Neural-network predictions for possibly hypothetical materials (not first-principles results)

Calculations on plutonium ditelluride (Pa3̄) with ML-r²SCAN yield a bulk modulus B_0 of 47.3 GPa.
Calculations on a (100) slab of Zr₅MnRu₄ (P4/mmm) with ML-r²SCAN yield a specific surface energy of 2.31 J/m^2.
With ML-r2SCAN+rVV10, we obtain for N2BrCl (C2/c) a m_h* of 2.22 mₑ.
Calculations on SrAgBiTe₃ (P2₁/m) with ML-HSE06 yield a predicted energy band gap of 1.36 eV.
With ML-r²SCAN, we obtain for dilute-limit Sn incorporation in face-centered cubic palladium an E_sol relative to the pure solute element of -2.04 eV.
With ML-r2SCAN+U+rVV10, we obtain for CrMo₇Br₁₆Cl₈ (Cm) a predicted energy band gap of 1.23 eV.
With ML-r²SCAN, we obtain for a (124) slab of Y₃MnFe₂C₆ (Amm2) a work function Φ of 3.21 eV.
Calculations on LaScO₃/BaSnO₃ (substrate: KNbO₃(001)) with an ML model of a dielectric-dependent hybrid + SOC (remark: this method failed a lab check) yield a barrier height for electrons going from LaScO₃ to BaSnO₃ of -3.27 eV.
Calculations on the (012) surface of Rb4MgMoN4 (I222) with ML-r²SCAN yield a VBM depth below vacuum of 1.68 eV.
Calculations on a (110) slab of strontium molybdate (I4₁/a) (from the bulk band edges) with ML-HSE06 yield a VBM depth below vacuum of 8.36 eV.
With ML-r2SCAN+rVV10, we obtain for the PrSF (001)/Ge₂Sb₂Te₅ (0001) interface (remark: this method failed a lab check) a work of separation per unit area of 0.32 J/m^2.
Calculations on the interface between amorphous TiO₂ and Ge with ML-r2SCAN with hybrid band edges (remark: a learned potential made the glass; this method failed a lab check) yield an electron injection barrier of 1.06 eV.
Calculations on a (210) slab of In₃Re₂N (P4₁32) with ML-r²SCAN yield a work function Φ of 4.20 eV.
Calculations on SrAc₂S₄ (I4̄2d) with ML-r²SCAN yield a predicted energy band gap of 2.98 eV.
Calculations on double-layer HfTe₂ with ML-r2SCAN+rVV10 (remark: this method failed a lab check) yield a separation energy per unit area of 0.310 J/m^2.
With ML-r2SCAN with HSE06's shift, we obtain for amorphous Al46Hf21Si20Ta13 oxide (remark: a learned potential made the glass; this method failed a lab check) a predicted optical gap E_opt from Tauc extrapolation of 5.28 eV.